chalcopyrite silver aluminium telluride, aluminum-site magnesium, in the growth regime where the defect forms most readily by ML-r²SCAN with HSE06 band edges (remark: further charges may be stable) -> formation energy in the -1 charge state with the Fermi level at the valence band maximum 1.01 eV
TlTaS₃ (space group Pnma, #62), sulfur-site aluminum, in the growth regime where the defect forms most readily by ML-r²SCAN with HSE06 band edges (remark: further charges may be stable) -> formation energy in the -1 charge state with the Fermi level at the valence band maximum 4.02 eV
BaLaInSe₄ (space group P2₁/m, #11), selenium-site bromine, in the growth regime where the defect forms most readily by ML-r²SCAN+rVV10 with HSE06 band edges (remark: further charges may be stable) -> formation energy in the -1 charge state with the Fermi level at the valence band maximum 2.96 eV
Cu₃PPo₄ (space group Pmn2₁, #31), polonium-site arsenic, in the growth regime where the defect forms most readily by ML-r²SCAN with HSE06 band edges (remark: further charges may be stable) -> formation energy in the -1 charge state with the Fermi level at the valence band maximum 0.61 eV